At the ML-r²SCAN level, K2Na4Be2O5 (P42/mnm) shows a shear modulus of 26.1 GPa.
According to ML-r²SCAN, CaY (P4/nmm) has a predicted bandgap of 0.00 eV.